Rough figures, taken from calculations and perturbed at random

* Ge (germanium), Taᵢ migration, q=+2, unpaired electrons: 3: approximate DFT (r2SCAN) E_mig for 3D diffusion 1.39 eV
* Al₂O₃ (alumina) in R-3c, Sᵢ migration, corundum, q=+2: approximate hybrid DFT (HSE06) E_mig for 3D diffusion 2.36 eV
* SiO2 in P3221, Ge migration by the interstitial mechanism, α-quartz, charge +2: approximate hybrid DFT (HSE06) ΔEm ([0 0 1] direction) 0.15 eV
* Si (silicon), Mgᵢ migration, q=+2: approximate DFT (r2SCAN) E_mig for 3D diffusion 1.08 eV